Predictions of a model fitted to DFT.

We ran ML-DFT-r2SCAN on Ni6As12Ir5 in Immm, #71 (remark: probably metallic, and in good metals electrons carry most of the heat) and found that its glass limit of κ_lat is 0.89 W m-1 K-1.